Task: estimate the ML-r2SCAN meta-GGA result for the (100) facet of Cu2HfPo3 in C2/m (from the bulk band edges).
Answer: IP 4.25 eV

Q: What does ML-r2SCAN meta-GGA give for a Nb3Te4/3C-SiC(001) Schottky contact?
A: The interface energy is 1.95 J m-2.

Q: What does ML-r2SCAN+rVV10 give for monolayer Sb2Te3 on CuZn(110)?
A: The unrelaxed work of separation W_sep is 0.82 J m-2.

Q: What does ML-r2SCAN meta-GGA give for a CuZn/Ga2AsSb(110) Schottky contact?
A: The interface energy is 0.86 J m-2.